# Values estimated by a neural network for real and hypothetical materials (not simulated directly)

CuCaFeO₅ (copper calcium iron oxide) in P2₁/c | ML-r2SCAN+U | CBM effective mass 3 mₑ
Zn₄O₃S in Pmn2₁, (121) face | ML-r2SCAN+rVV10 | surface energy σ 1.0 J m⁻²
rhombohedral NiBr₂(0001) covered by cubic HfW₂(100) | ML-r2SCAN+rVV10 with HSE06 band edges (remark: this method failed a lab check) | n-type barrier height 1.0 eV
monolayer WSi2N4 on NiAl(110) | ML-r2SCAN+rVV10 | energy per unit area to separate the interface into unrelaxed slabs 0.3 J m⁻²
Zr4CN in Imma | ML-DFT-r2SCAN | K_0 138 GPa
Ac₃Nd₃Tl₂O₁₂ (actinium neodymium thallium oxide) in Pm | ML-DFT-r2SCAN | K_0 123 GPa
AlₓGa₁₋ₓP (x = 0.75)/AlₓGa₁₋ₓAs (x = 0.3125) heterostructure (substrate: AlAs₀.₆₈₇₅P₀.₃₁₂₅(001)) | ML-HSE06 with spin–orbit coupling (remark: this method failed a lab check) | valence-band edge of Al₀.₇₅Ga₀.₂₅P above that of Al₀.₃₁₂₅Ga₀.₆₈₇₅As -0.7 eV
AgMg₂InSe₄ (silver magnesium indium selenide) in I4̄2m, Pd dopant on a Mg site | ML-DFT-HSE06 (remark: further charges may be stable) | (+/0) charge transition level above the VBM 0.3 eV